A fitted model's guesses for real and hypothetical materials (not first-principles results):

[ML-r2SCAN and r2SCAN+rVV10] sodium arsenide (Na3As) (P6_3/mmc): electronic dielectric constant = 6.98
[ML-r²SCAN] DyMoB4 (Pbam): G-modulus = 202 GPa
[ML-r²SCAN] Ti2MnPd9(1 1 2) surface (P4/mmm): surface energy γ = 1.77 J/m²
[ML-r²SCAN] Fe2ScIrO6 (P-3m1): static dielectric constant ε0 = 23.8
[ML-r2SCAN+U and HSE06] CaGd2O4 (I4_132): static dielectric constant ε0 = 16.4
[ML-r²SCAN] ScAl3As4 (P-43m): average linear thermal expansion coefficient at 300 K = 3.9 10⁻⁶/K
[ML-r²SCAN] Cs2TeO2Cl4 (C2/m): predicted band gap = 2.64 eV
[ML-HSE06] La2AlIrO6(1 0 -1) surface (P2_1/c), from the bulk band edges: VBM depth below vacuum = 5.04 eV
[ML-r²SCAN] CdWO3F2 (P21/m): predicted band gap = 4.22 eV
[ML-r²SCAN] Sc3Ir2Au (P4/mmm): bulk modulus B = 151 GPa
[ML-r²SCAN] Na2BaTaO6(1 0 0) surface (Pc): surface energy γ = 0.54 J/m²
[ML-r²SCAN] Cr8Ga4IrW3 (P4_2/mmc): predicted band gap = 0.00 eV
[ML-r2SCAN+U] Na2Sr2Mn8GeO17 (P2_12_12_1): bulk modulus B = 115 GPa
[ML-r²SCAN] La3NiIr2P3 (I41md): electrical resistivity at 300 K = 89 micro-ohm cm
[ML-r2SCAN+rVV10 with HSE06 band edges] Cu2SiTe3 (Cc), F on Te's site, in the growth that favours it most (remark: further charges may be stable): defect formation energy E^f for a mid-gap Fermi level = 2.00 eV
[ML-HSE06+SOC] In0.1875Al0.125Ga0.6875As/Si0.03125Ge0.96875 on In0.5Al0.5As(110) (remark: this method failed a lab check): CBO (Si0.03125Ge0.96875 − In0.1875Al0.125Ga0.6875As) = -0.14 eV
[ML-r²SCAN] interface between FeGe and N-terminated diamond(110): γ_int = 5.07 J/m²
[an ML model of a dielectric-dependent hybrid+SOC] KTaO3/CaTiO3, coherently strained to (001)-oriented KTa0.25Nb0.75O3 (remark: this method failed a lab check): VBO (KTaO3 − CaTiO3) = -0.23 eV
[ML-r²SCAN] Ho2MgTiO6 (P2_1/c): G-modulus = 99 GPa
[ML-r²SCAN] Li12YCrC3O9(1 3 1) surface (Cmc2_1): surface energy γ = 0.70 J/m²
[ML-r2SCAN with HSE06 band edges] zinc orthostannate (Zn2SnO4) (Cmmm), Cl dopant on an O site, in the growth that favours it most (remark: further charges may be stable): defect formation energy E^f for a mid-gap Fermi level = 0.27 eV
[ML-r²SCAN] WZr3Cr4 (Pmmm): formation energy per atom = 0.17 eV atom⁻¹
[ML-r2SCAN with HSE06 band edges] PbS3 (P-42_1m), interstitial H atom, in the growth that favours it most (remark: further charges may be stable): defect formation energy E^f for a mid-gap Fermi level = 0.92 eV
[ML-r²SCAN] Na2SrMg(VO4)2 (C2/c): G-modulus = 43.2 GPa
[ML-r²SCAN] interface between Ba and GaAs(100): γ_int = -2.39 J/m²
[ML-r²SCAN] Pr2Ge3S3O6 (Pmn2_1), at 300 K: lattice thermal conductivity κl in the absence of isotopic disorder = 1.25 W m⁻¹ K⁻¹
[ML-r2SCAN with hybrid band edges] a-Zn0.5Si0.5O0.91P0.39/4H-SiC (remark: a learned potential made the glass; this method failed a lab check): conduction band offset (Zn0.5Si0.5O0.91P0.39 relative to 4H-SiC) = 1.07 eV
[ML-r2SCAN+rVV10] ordered Mg0.75Zn0.25Br2 (R-3m): formation energy per atom = -1.54 eV atom⁻¹
[ML-r²SCAN] In2HfO5 (P-1), at 300 K: lattice thermal conductivity κl in the absence of isotopic disorder = 4.3 W m⁻¹ K⁻¹
[ML-r²SCAN] In2Nb3S6(10-11) surface (R32): surface energy γ = 0.58 J/m²
[ML-HSE06] (H3O)UNbO6 (P2_1/c): predicted band gap = 4.06 eV
[ML-r2SCAN with hybrid band edges] a-BO1.29N0.14/WSe2 monolayer (remark: a learned potential made the glass; this method failed a lab check): conduction band offset (B1O1.29N0.14 relative to WSe2) = 2.66 eV